1. Y4AsTe3 (Cmmm): ML-r²SCAN dielectric loss factor ε″ at 633 nm wavelength 4
2. rhombohedral Hf9Be2V3Fe30 (R3m, No. 160): ML-r²SCAN dielectric loss factor ε″ at 633 nm wavelength 30
3. hexagonal Sr2Au3Sn6 (P-62m, No. 189): ML-r²SCAN dielectric loss factor ε″ at 633 nm wavelength 27
4. monoclinic Ba2Sr3CaMg6 (C2/m, No. 12): ML-r²SCAN dielectric loss factor ε″ at 633 nm wavelength 11
5. hexagonal CaPd3Pt2 (P6/mmm, No. 191): ML-r²SCAN dielectric loss factor ε″ at 633 nm wavelength 19
6. tetragonal NiCu3Ga4 (P4/mmm, No. 123): ML-r²SCAN dielectric loss factor ε″ at 633 nm wavelength 25
7. monoclinic Ni2Cu3Au2 (C2/m, No. 12): ML-r²SCAN dielectric loss factor ε″ at 633 nm wavelength 19
8. monoclinic La8Co2Ru (C2/m, No. 12): ML-r²SCAN dielectric loss factor ε″ at 633 nm wavelength 23
9. monoclinic Y3Pd2Te4 (C2/m, No. 12): ML-r²SCAN dielectric loss factor ε″ at 633 nm wavelength 7
10. tetragonal CaSrHf2Al2 (P4mm, No. 99): ML-r²SCAN dielectric loss factor ε″ at 633 nm wavelength 17
11. cubic V6PtGa (Pm-3, No. 200): ML-r²SCAN dielectric loss factor ε″ at 633 nm wavelength 35
12. YCoAs2 (I4/mmm): ML-r²SCAN dielectric loss factor ε″ at 633 nm wavelength 14
13. tetragonal Y4P3Se (I4/mmm, No. 139): ML-r²SCAN dielectric loss factor ε″ at 633 nm wavelength 4
14. tetragonal Sc5Ni4In (P4/mmm, No. 123): ML-r²SCAN dielectric loss factor ε″ at 633 nm wavelength 9
15. orthorhombic Ca2Ga5Ge (Cmcm, No. 63): ML-r²SCAN dielectric loss factor ε″ at 633 nm wavelength 29
16. rhombohedral PuMo6S8 (R-3, No. 148): ML-r²SCAN dielectric loss factor ε″ at 633 nm wavelength 12
17. cubic Pd6NiZn (Fm-3m, No. 225): ML-r²SCAN dielectric loss factor ε″ at 633 nm wavelength 17
18. rhombohedral LaZr6Ga13Co3Pd (R-3m, No. 166): ML-r²SCAN dielectric loss factor ε″ at 633 nm wavelength 24
19. SrMgPt4 (F-43m): ML-r²SCAN dielectric loss factor ε″ at 633 nm wavelength 19
20. hexagonal YFe3Ti2 (P6/mmm, No. 191): ML-r²SCAN dielectric loss factor ε″ at 633 nm wavelength 23
21. tetragonal FePd2Pt (P4/mmm, No. 123): ML-r²SCAN dielectric loss factor ε″ at 633 nm wavelength 33
22. cubic Pt3In8Ga (Pm-3m, No. 221): ML-r²SCAN dielectric loss factor ε″ at 633 nm wavelength 21
23. Nb2Os9Cu (P4/mmm): ML-r²SCAN dielectric loss factor ε″ at 633 nm wavelength 35
24. orthorhombic Fe2Co3Ni (Cmmm, No. 65): ML-r²SCAN+rVV10 dielectric loss factor ε″ at 633 nm wavelength 21
25. tetragonal DyAgSb2 (P4/nmm, No. 129): ML-r²SCAN dielectric loss factor ε″ at 633 nm wavelength 16
26. La3Mg2Ag (P4/mmm): ML-r²SCAN dielectric loss factor ε″ at 633 nm wavelength 17
27. trigonal Ba6Y2Al3Ga14Pd4Au9 (P-3m1, No. 164): ML-r²SCAN dielectric loss factor ε″ at 633 nm wavelength 16
28. tetragonal Sr18Al6Zn5Ag2 (I-4m2, No. 119): ML-r²SCAN dielectric loss factor ε″ at 633 nm wavelength 13
29. monoclinic CaAl44Cr3IrRh3 (C2/m, No. 12): ML-r²SCAN dielectric loss factor ε″ at 633 nm wavelength 35
30. LaNiPtSeS (P4mm): ML-r²SCAN dielectric loss factor ε″ at 633 nm wavelength 10
31. trigonal La5Ag4In (P-31c, No. 163): ML-r²SCAN dielectric loss factor ε″ at 633 nm wavelength 16
32. rhombohedral Ni2As3 (R-3c, No. 167): ML-r²SCAN dielectric loss factor ε″ at 633 nm wavelength 30